Output of a DFT surrogate for known or invented materials (not simulated directly).

monolayer Bi2Se3 on Pb(100) by ML-r2SCAN+rVV10 with HSE06 band edges (remark: this method failed a lab check) => Schottky barrier height for electrons -0.82 eV
hexagonal LiRhBi (P63/mmc) by ML-DFT-PBEsol => electrical resistivity at 300 K 32.8 μΩ-cm
rhombohedral Al8BI5 (R-3m) by ML-DFT-r2SCAN => intraband plasma frequency 1.48 eV
BaHf0.75Ge0.25O3/PbZrO3 on BaZr0.5Sn0.5O3(001) by an ML model of a dielectric-dependent hybrid+SOC (remark: this method failed a lab check) => valence band offset ΔE_v (positive if lower in PbZrO3) -0.99 eV
KNbO3/KTa0.25Nb0.75O3 on SrTiO3(001) by an ML model of a dielectric-dependent hybrid+SOC (remark: this method failed a lab check) => valence band offset ΔE_v (positive if lower in KTa0.25Nb0.75O3) 0.05 eV
monoclinic BaAl2O4 (P21/c) by ML-DFT-r2SCAN => modulus of elasticity in shear 43.7 GPa
rhombohedral Ce3Pt8Au (R3m), Ce_Pt + Pt_Ce antisite pair, charge: 0 by ML-DFT-r2SCAN => site-exchange energy for two neighboring atoms 2.41 eV
zirconium titanium hafnium oxide glass (Zr0.71Ti0.21Hf0.08O2) by ML-r2SCAN+rVV10 (remark: a learned potential made the glass) => Young's modulus 139 GPa